Estimates from a network trained on simulations for materials that may not exist:

At the ML-r2SCAN with HSE06's shift level, amorphous As40Sb19In20Te21 (remark: a learned potential made the glass; this method failed a lab check) shows an estimated Tauc gap energy E_T of 0.35 eV.
According to ML-r2SCAN with HSE06's shift, amorphous Zr/Al/Hf-doped La2O3 (10 cation % Zr, 7 cation % Al and 5 cation % Hf) (remark: a learned potential made the glass; this method failed a lab check) has an estimated Tauc gap energy E_T of 5.10 eV.
At the ML-r2SCAN with HSE06's shift level, a-Hf-Ca-Sn-O (cation ratio Hf:Ca:Sn = 60:22:18) (remark: a learned potential made the glass; this method failed a lab check) shows an estimated Tauc gap energy E_T of 4.75 eV.
According to ML-r2SCAN with HSE06's shift, amorphous germanium-antimony-selenium (30 at.% Ge, 44 at.% Sb and 26 at.% Se) (remark: a learned potential made the glass; this method failed a lab check) has an estimated Tauc gap energy E_T of 0.28 eV.